| Crystal | Symmetry | System | Functional | Remark | Result |
|---|---|---|---|---|---|
| HfRh3/InAs(001) | - | - | ML-DFT-r2SCAN | - | interface energy 0.5 J/m² |
| Ba2PtO3 | Immm | (015) surface | ML-DFT-r2SCAN | - | ionization potential 2.7 eV |
| Al0.625Ga0.375N/In0.0625Ga0.9375N on GaN(0001) | - | - | ML-HSE06+SOC | this method failed a lab check | electron barrier from the first layer into the second -0.9 eV |
| WSSe monolayer (Se side down) supported on Os(0001) | - | - | ML-r²SCAN+rVV10 with HSE06 band edges | this method failed a lab check | electron barrier 1.0 eV |
| CuB4O7 | Pmn2_1 | - | ML-DFT-r2SCAN | - | electronic permittivity 3.5 |
| K2Ag4Te3 | C2/m | Ag vacancy | ML-DFT-HSE06 | further charges may be stable | transition level above valence band (0/-1) 0.0 eV |
| Sb2O5 | Cmcm | - | ML-DFT-r2SCAN | - | hole mass 2.5 m_e |
| CuGe2AlP4 | I-42m | - | ML-HSE06+D3 | - | estimated band gap 0.9 eV |
| PdH/Ga2AsSb(001) | - | - | ML-DFT-r2SCAN | - | interface energy -0.2 J/m² |
| Sn3Zr2Ba5O15 | P2/m | (110) surface | ML-r²SCAN+rVV10 | - | surface energy 1.5 J/m² |
| AcNi2Sb2 | P-3 | (10-10) surface | ML-DFT-r2SCAN | - | adsorption energy of HCOO by r2SCAN -3.0 eV |
| GaCaSe2 | Cmcm | - | ML-HSE06+D3 | - | energy of formation -1.3 eV per atom |
| BiGa32As8P23 | P-42m | - | ML-DFT-HSE06 | - | estimated band gap 1.6 eV |
| Si0.28125Ge0.71875/AlAs0.875P0.125 on GaAs(001) | - | - | ML-HSE06+SOC | this method failed a lab check | hole barrier from the first layer into the second 1.0 eV |
| YInAgAuF14 | Pnma | - | ML-r²SCAN+U | - | estimated band gap 1.4 eV |
| Ti2ScC3 | P-3m1 | (0001) surface | ML-DFT-r2SCAN | - | work function 3.1 eV |